Crystal; Space group; Method; Formation energy with spin-orbit coupling [eV/atom]
IrGe4As; I4/mcm; ML-r2SCAN; -0.06